A fitted model's guesses for possibly hypothetical materials (not simulated directly).

formula; method; remark; work of separation [J m⁻²]
LaH2(110) deposited on Li2Se(111); ML-r2SCAN+rVV10; this method failed a lab check; 0.74
Fm-3m Au(110) on Im-3m Ta(110); ML-r2SCAN+rVV10; this method failed a lab check; 4.06
tetragonal PbTiO3(210) deposited on BaSiN2(010); ML-r2SCAN+rVV10; this method failed a lab check; 1.21
Ti3InN(110) deposited on orthorhombic CaSnO3(100); ML-r2SCAN+rVV10; this method failed a lab check; 4.32